Learned estimates of DFT results for real and hypothetical materials

Im-3m Ta(110) on Pn-3m Cu2O(110) by ML-r²SCAN+rVV10 (remark: this method failed a lab check) -> work of separation 4.2 J/m²
Ba$_{2}$PbO$_{4}$(001) on SnTe(100) by ML-r²SCAN+rVV10 (remark: this method failed a lab check) -> work of separation 0.8 J/m²
BaAu$_{2}$P$_{4}$(001) on ZnSe(110) by ML-r²SCAN+rVV10 (remark: this method failed a lab check) -> work of separation 0.6 J/m²
TbHg(100) on NaBr(100) by ML-r²SCAN+rVV10 (remark: this method failed a lab check) -> work of separation 0.5 J/m²
BaSnF₆(101̄0) [R3̄]/MoO₃(001) [P4/nmm] interface by ML-r²SCAN+rVV10 (remark: this method failed a lab check) -> work of separation 0.3 J/m²
Fm-3m NaF(100) on Im-3m W(110) by ML-r²SCAN+rVV10 (remark: this method failed a lab check) -> work of separation 0.6 J/m²
TiAl$_{3}$(001) on LiH(100) by ML-r²SCAN+rVV10 (remark: this method failed a lab check) -> work of separation 1.0 J/m²
MnF$_{2}$(100) on AgTcO$_{4}$(001) by ML-r²SCAN+rVV10 (remark: this method failed a lab check) -> work of separation 0.8 J/m²